Machine-learning estimates, not calculations

BN (space group F-43m), Be on B's site next to Li on B's site; surrogate HSE; binding energy for neutral defects (energy released on pairing) 1.27 eV
Si₂N₂O (disilicon dinitride oxide) (space group Cmc2₁, orthorhombic), pair made of a Te substitutional on O and a P substitutional on O (Te(O)–P(O)); ML-estimated HSE; binding energy for p-type limit, EF = Ev (energy released on pairing) 0.2 eV
α-quartz germanium dioxide, pair made of the Mn interstitial and a Fe substitutional on Ge (Mnᵢ–Fe(Ge)); estimated HSE (remark: shallow levels aren't counted); (2+/+) double donor level above the valence band 1.21 eV
bixbyite indium oxide (space group Ia3̄, cubic), interstitial C (Cᵢ) diffusion, q=-2; surrogate r²SCAN; migration barrier 1.94 eV